| crystal | space group | theory | remark | result |
|---|---|---|---|---|
| NAsZn(100) | No. 198 | ML-r2SCAN | - | IP 4.65 eV |
| RhBi contact on H-terminated diamond (111) | - | ML-r2SCAN | - | interfacial energy γ -0.49 J/m2 |
| SrSO3 | No. 12 | ML-r2SCAN | - | predicted band gap 4.73 eV |
| Ca2In contact on AlN (000-1) | - | ML-r2SCAN | - | interfacial energy γ 1.40 J/m2 |
| Hf3TlFeCuS8 | No. 182 | ML-HSE06 | - | predicted band gap 1.59 eV |
| 1L-WSi2N4 contacted by Pb (110) | - | ML-r²SCAN+rVV10 with HSE06 band edges | this method failed a lab check | Ec − EF at the interface 0.63 eV |
| Zn2SnSiP4 | No. 28 | ML-r2SCAN | - | me* 0.41 m_0 |
| Pt6Cd2H | No. 225 | ML-r2SCAN | - | K0 209 GPa |
| NbNiTe3 homobilayer | - | ML-r²SCAN+rVV10 | this method failed a lab check | work of separation 0.359 J/m2 |
| Mn3Tc on top of Al2O3 | - | ML-r2SCAN | a learned potential made the glass | ideal work of separation with unrelaxed surfaces 2.13 J/m2 |
| Sc2WRu3(0001) | No. 164 | ML-r2SCAN | - | work function 3.20 eV |
| Li3Mo15Mg19(100) | No. 11 | ML-r2SCAN | - | Ead of S using r²SCAN -2.37 eV |
| Pnma SrCaSi(100) on P-43m Cu3VSe4(110) | - | ML-r²SCAN+rVV10 | this method failed a lab check | work of separation 1.47 J/m2 |
| RbCoC4O4 | No. 82 | ML-r2SCAN | - | elastic shear modulus 3.67 GPa |
| BaRaF4 | No. 123 | ML-r2SCAN | without LO-TO splitting | maximum zone-center phonon frequency (no LO-TO splitting) 290 cm^-1 |
| ZrVSi contact on N-terminated diamond (001) | - | ML-r2SCAN | - | interfacial energy γ 1.81 J/m2 |